{"compound": "KMn4GaSe2", "space_group": "P4/mmm", "method": "ML-r²SCAN", "ε∞ (r2SCAN)": 9.0}
{"compound": "amorphous 72.4Ta2O5·27.6GeO2", "method": "ML-r2SCAN+rVV10", "remark": "a learned potential made the glass", "ρ [g/cm³]": 6.96}
{"compound": "ML GaTe/Hf (10-10)", "method": "ML-r2SCAN+rVV10 with HSE06 band edges", "remark": "this method failed a lab check", "barrier height ΦBn [eV]": 1.20}
{"compound": "YPd7In2", "space_group": "I4/mmm, No. 139", "method": "ML-r²SCAN", "ΔEf [eV/atom]": -0.64}
{"compound": "Sc5O2", "space_group": "C2/m", "method": "ML-r²SCAN", "ΔEf [eV/atom]": -1.79}
{"compound": "Mg4P6ON12", "space_group": "I-43m, No. 217", "system": "(110) slab", "method": "ML-r²SCAN", "ionization energy [eV]": 5.49}
{"compound": "RuB2 on Si(111), with segregated Ag", "method": "ML-r²SCAN", "interface energy E_int [J m-2]": 1.21}
{"compound": "I4/mcm W2B (211)/Pnnm FeP2 (010)", "method": "ML-r2SCAN+rVV10 with HSE06 band edges", "remark": "this method failed a lab check", "barrier height ΦBn [eV]": 0.27}